Estimates for ideal, clean interfaces

Crystal & Theory & Remark & Work of separation W_sep [J m⁻²] \\
\hline
D022 NbGa₃ (001)/tetragonal WB (112) & estimated r2SCAN+rVV10 & - & 3.7 \\
P6/mmm SrPd5(0001) on P63/mmc Be(10-11) & estimated r2SCAN+rVV10 & - & 4.2 \\
rhombohedral CuGaO₂ (11-20)/benitoite-type BaTiSi₃O₉ (0001) & estimated r2SCAN+rVV10 & - & 1.3 \\
tetragonal Nb₅Ge₃ (110)/orthorhombic BaPd (111) & estimated r2SCAN+rVV10 & - & 2.2 \\
tetragonal TaAs (001)/rhombohedral CaCN₂ (11-20) & estimated r2SCAN+rVV10 & this method failed a lab check: work of separation & 0.2 \\
sulvanite-type Cu₃VSe₄ (100)/cubic Si (100) & estimated r2SCAN+rVV10 & - & 0.9 \\
hexagonal ZnO (11-20)/hexagonal AlN (11-20) & estimated r2SCAN+rVV10 & - & 4.5 \\
P63/mmc La(0001) on P6/mmm NbB2(11-20) & estimated r2SCAN+rVV10 & - & 3.4 \\
tetragonal Zr₃Te (110)/hexagonal Zr₃Al₃C₅ (0001) & estimated r2SCAN+rVV10 & - & 3.7 \\
cubic LaMg₂ (111)/bcc Ta (110) & estimated r2SCAN+rVV10 & - & 2.7 \\
trigonal NiTe₂ (0001)/hexagonal Hf₅Si₃ (0001) & estimated r2SCAN+rVV10 & - & 2.6 \\
Fm-3m TiC(100) on Fm-3m K2SnCl6(100) & estimated r2SCAN+rVV10 & this method failed a lab check: work of separation & 0.3 \\
orthorhombic YGe₃ (010)/tetragonal TiAl₃ (001) & estimated r2SCAN+rVV10 & - & 4.2 \\
fluorite-type NiSi₂ (111)/cubic ZnS (110) & estimated r2SCAN+rVV10 & this method failed a lab check: work of separation & 0.7 \\
P63/mmc PtSn(10-11) on I41/amd Sn(110) & estimated r2SCAN+rVV10 & - & 2.2 \\
K-terminated cubic perovskite-structured KMgF₃ (001)/Sr (001) interface & estimated r2SCAN+rVV10 & this method failed a lab check: a work of adhesion's change between two substrates & 0.2 \\